Estimates from a network trained on simulations for possibly hypothetical materials

ML-r²SCAN predicts that amorphous SiO2/HfO2 with an oxide layer of 50% Cs and 50% Mg (remark: a learned potential made the glass; this method failed a lab check; the HfO2 is largely crystalline) has a threshold shift of -1.38 V.
ML-r2SCAN with hybrid band edges gives an a-Be2Tm2O5 gate dielectric on GaN (remark: a learned potential made the glass; this method failed a lab check; 4f levels left out) an electron barrier of 2.0 eV.
ML-r²SCAN predicts that BaCd2(AsO4)2 (R-3) has a bulk modulus of 73 GPa.
ML-r2SCAN+rVV10 gives K2CrP2S7 (Aem2) a hole mass of 7 m_e.
ML-r²SCAN gives CaRh2Sb (Fm-3m) a shear modulus of 31 GPa.
ML-r2SCAN+rVV10 gives InSiTe3 (C2/m) a mean electron effective mass of 0.4 m_e.
ML-r2SCAN with HSE06 band edges gives ScNiGa2/AlN(000-1) (remark: this method failed a lab check) an electron barrier of 2.0 eV.
ML-r2SCAN+rVV10 predicts that the Na4Ag2BiAs(102) surface (Amm2) has an ionization energy of 3.3 eV.
ML-HSE06 predicts that vanadium at the scandium position in scandium(III) sulfide (Fddd) (remark: further charges may be stable) has a transition level above valence band (+1/0) of 0.2 eV.
ML-r²SCAN predicts that ScTi6S12 (C2/m) has a shear modulus of 41 GPa.
ML-r²SCAN predicts that WY metallic glass (atomic ratio W:Y = 72:28) (remark: a learned potential made the glass) has a formation energy of 0.5 eV/atom.
ML-r²SCAN gives a Ru3Be/a-ZrO2 gate stack, interfacial oxygen 4.5 nm⁻² (remark: a learned potential made the glass; this method failed a lab check) an effective work function of 4.7 eV.
ML-r2SCAN with HSE06 band edges predicts that LaB6/CdS(0001) (remark: this method failed a lab check) has an electron barrier of -0.2 eV.
ML-HSE06 with spin–orbit coupling gives ZnTe/Ge on Hg0.0625Mg0.9375S(110) (remark: this method failed a lab check) an electron barrier from the first layer into the second of -0.6 eV.
ML-HSE06 predicts that a Li_Sn center in Zn4SnS5 (I-4m2) (remark: further charges may be stable) has a transition level above valence band (0/-1) of 0.1 eV.
ML-r²SCAN predicts that the ZnGa3Al(11-2) surface (P-1) has a surface energy of 0.6 J/m2.
ML-RPBE gives the PdPtSi2(13-41) surface (R-3) an adsorption energy of C by RPBE of 3.0 eV.
ML-r²SCAN predicts that LaPdSbO6 (P312) (temperature: 300) has a mean lattice thermal conductivity with one isotope of each element at 300 K by the Boltzmann equation in r2SCAN of 9 W/(m K).
ML-r²SCAN predicts that K3OsCO6 (Cc) has a hole mass of 24 m_e.
ML-r²SCAN gives the La2Pd3Zn(10-11) surface (R-3m) a work function of 2.7 eV.
ML-r2SCAN with HSE06 band edges gives ScB2/CdTe(110) (remark: this method failed a lab check) an electron barrier of 0.1 eV.
ML-r²SCAN gives RbYTe2 (R-3m) a mean lattice thermal conductivity with one isotope of each element at 300 K by the Boltzmann equation in r2SCAN of 2.7 W/(m K).
ML-r²SCAN gives Er3Si5/c-BN(001) an interface energy of 2.9 J/m².
ML-r²SCAN predicts that La2Y9Cr2Si10 (Pmm2) has a plasma frequency of 1.6 eV.